single-layer WSSe (Se side down) in contact with HfSiS by ML-r2SCAN+rVV10 with HSE06 band edges (remark: this method failed a lab check) => Schottky barrier to the conduction band 1.48 eV
single-layer TiS<sub>3</sub> in contact with Cu(111) by ML-r2SCAN+rVV10 with HSE06 band edges (remark: this method failed a lab check) => Schottky barrier to the conduction band 0.19 eV
monolayer WSi2N4 on Pt(110) by ML-r2SCAN+rVV10 with HSE06 band edges (remark: this method failed a lab check) => Schottky barrier to the conduction band 1.07 eV
single-layer SnS<sub>2</sub> in contact with Zn(0001) by ML-r2SCAN+rVV10 with HSE06 band edges (remark: this method failed a lab check) => Schottky barrier to the conduction band 0.16 eV
monolayer antimonene on Ag(100) by ML-r2SCAN+rVV10 with HSE06 band edges (remark: this method failed a lab check) => Schottky barrier to the conduction band 0.64 eV
monolayer MoSe2 on Ag(100) by ML-r2SCAN+rVV10 with HSE06 band edges (remark: this method failed a lab check) => Schottky barrier to the conduction band 0.53 eV
single-layer SnSe in contact with Ta<sub>2</sub>Se by ML-r2SCAN+rVV10 with HSE06 band edges (remark: this method failed a lab check) => Schottky barrier to the conduction band 0.63 eV
single-layer MoSe<sub>2</sub> in contact with Cu<sub>3</sub>Au(111) by ML-r2SCAN+rVV10 with HSE06 band edges (remark: this method failed a lab check) => Schottky barrier to the conduction band 0.63 eV
monolayer InSe on NiSi2(110) by ML-r2SCAN+rVV10 with HSE06 band edges (remark: this method failed a lab check) => Schottky barrier to the conduction band 0.52 eV
single-layer arsenene in contact with Y(0001) by ML-r2SCAN+rVV10 with HSE06 band edges (remark: this method failed a lab check) => Schottky barrier to the conduction band 1.11 eV
single-layer MoSe<sub>2</sub> in contact with Ni(100) by ML-r2SCAN+rVV10 with HSE06 band edges (remark: this method failed a lab check) => Schottky barrier to the conduction band 0.83 eV
single-layer MoTe<sub>2</sub> in contact with VSe<sub>2</sub> by ML-r2SCAN+rVV10 with HSE06 band edges (remark: this method failed a lab check) => Schottky barrier to the conduction band 1.18 eV
single-layer SnO in contact with Pd(100) by ML-r2SCAN+rVV10 with HSE06 band edges (remark: this method failed a lab check) => Schottky barrier to the conduction band 2.08 eV
single-layer Bi<sub>2</sub>Se<sub>3</sub> in contact with CuZn(110) by ML-r2SCAN+rVV10 with HSE06 band edges (remark: this method failed a lab check) => Schottky barrier to the conduction band -0.81 eV
single-layer WSi<sub>2</sub>N<sub>4</sub> in contact with Ag(110) by ML-r2SCAN+rVV10 with HSE06 band edges (remark: this method failed a lab check) => Schottky barrier to the conduction band 0.50 eV
monolayer PtTe2 on Re(0001) by ML-r2SCAN+rVV10 with HSE06 band edges (remark: this method failed a lab check) => Schottky barrier to the conduction band 0.92 eV
single-layer phosphorene in contact with Zn(10-10) by ML-r2SCAN+rVV10 with HSE06 band edges (remark: this method failed a lab check) => Schottky barrier to the conduction band 0.39 eV
single-layer Sb<sub>2</sub>Te<sub>3</sub> in contact with CuZn(110) by ML-r2SCAN+rVV10 with HSE06 band edges (remark: this method failed a lab check) => Schottky barrier to the conduction band -0.29 eV
single-layer GaTe in contact with NbSe<sub>2</sub> by ML-r2SCAN+rVV10 with HSE06 band edges (remark: this method failed a lab check) => Schottky barrier to the conduction band 1.68 eV
monolayer WS2 on CoSi2(110) by ML-r2SCAN+rVV10 with HSE06 band edges (remark: this method failed a lab check) => Schottky barrier to the conduction band 0.79 eV
single-layer HfS<sub>2</sub> in contact with Cr(100) by ML-r2SCAN+rVV10 with HSE06 band edges (remark: this method failed a lab check) => Schottky barrier to the conduction band 0.59 eV
monolayer PdS2 on Cu(111) by ML-r2SCAN+rVV10 with HSE06 band edges (remark: this method failed a lab check) => Schottky barrier to the conduction band 0.58 eV
single-layer arsenene in contact with PdBi<sub>2</sub> by ML-r2SCAN+rVV10 with HSE06 band edges (remark: this method failed a lab check) => Schottky barrier to the conduction band 0.50 eV
monolayer InSe on Cu3Au(111) by ML-r2SCAN+rVV10 with HSE06 band edges (remark: this method failed a lab check) => Schottky barrier to the conduction band 0.28 eV